Every entry in this file is a machine-learned estimate of what the listed functional would return, not a calculated or measured result. Some random noise has been added.

For Te occupying one O site in the first coordination shell of a single Al interstitial in rutile SnO2, we find the ML-estimated HSE06 neutral binding energy (referenced to the two isolated neutral defects, positive if pairing is favoured) to be -0.1 eV.
With exchange and correlation described by ML-estimated HSE06, the complex binding energy (sum of the two neutral formation energies minus that of the neutral pair) for the nearest-neighbour pair of Mn at a site normally held by Hf and a vacant Hf site in HfSiO4 (I41/amd) is about 1.7 eV.
Here the defect-pair binding energy for the 1NN complex of substitutional Br on the As site with one Br atom in place of a host As atom in zinc-blende AlAs (remark: all defects neutral) is given by ML-estimated HSE06 as -0.50 eV.
Entry for the nearest-neighbour configuration of Ca at a site normally held by Al and the Si-on-O substitution in α-Al2O3: ML-estimated HSE06 pair binding energy (neutral charge states, negative if unbound) = 2.1 eV.
Evaluating the pairwise binding energy for hexagonal La2O3 containing the Br-on-O substitution and the B_i defect as nearest neighbours (remark: all defects neutral) with ML-estimated HSE06 gives about -0.5 eV.
We report the ML-estimated HSE06 complex binding energy (sum of the two neutral formation energies minus that of the neutral pair) for the Ti adatom and an added B atom on top of the layer on neighbouring sites in monolayer MoSe2 as about 2.4 eV.
For zinc-blende GaSb with a single Cl atom replacing Sb sitting right next to substitutional Bi on the Sb site, ML-estimated HSE06 gives the pair stabilization energy (energy saved by combining two neutral defects into a neutral complex) as 0.3 eV.
What does ML-estimated HSE06 give for the pair binding strength (energy by which the neutral pair lies below its separate neutral constituents) of the first-neighbour pair formed by Te at a site normally held by O and a vacancy on the O sublattice in rutile TiO2? 1.0 eV.
System: one Cl atom in place of a host S atom adjacent to the Cr interstitial in ZnS; functional: ML-estimated HSE06; pairing energy (isolated neutral defects minus neutral pair, positive if bound): about 0.5 eV.
For the vanadium interstitial as a nearest neighbour of interstitial Li in zinc-blende AlAs, we find the ML-estimated HSE06 binding energy (energy released when two neutral defects form a neutral pair) to be about 0.51 eV.
Next is a single Sb atom replacing Se as a nearest neighbour of the S adatom in monolayer WSe2 (remark: all defects neutral), where ML-estimated HSE06 puts the defect-defect binding energy at about 0.76 eV.
Modelling a single Cd atom replacing Ga with one Bi atom in place of a host P atom as its nearest neighbour in zinc-blende GaP with ML-estimated HSE06, one finds that the binding energy (separated minus paired, all defects neutral) is 0.58 eV.
As for the nearest-neighbour configuration of Na substituting for In and Mn at an interstitial site in bixbyite In2O3, the binding energy (cost of moving the two defects far apart, all species neutral) with ML-estimated HSE06 comes out at about 4.7 eV.
The entry for Al occupying one Mo site next to Ca occupying one Mo site in monolayer MoS2 (remark: all defects neutral) records the ML-estimated HSE06 defect-pair binding energy as 1.15 eV.
The table lists the ML-estimated HSE06 neutral complex binding energy for an extra Fe atom on the monolayer with a single Zn atom replacing Te as its nearest neighbour in monolayer MoTe2 as 1.15 eV.
Property: neutral-state binding energy; system: the nearest-neighbour pair of an interstitial Zr atom and an interstitial Ru atom in monoclinic ZrO2; ML-estimated HSE06 value: about 0.3 eV.
Entry for the Ta_i defect with a single Ru interstitial as its nearest neighbour in zinc-blende AlAs: ML-estimated HSE06 defect-pair binding energy (all species neutral, positive for attraction) = 1.7 eV.
The predicted pair binding energy (neutral charge states, negative if unbound) for the Cl-on-O substitution next to Br occupying one O site in θ-Al2O3, using ML-estimated HSE06, is about -1.48 eV.
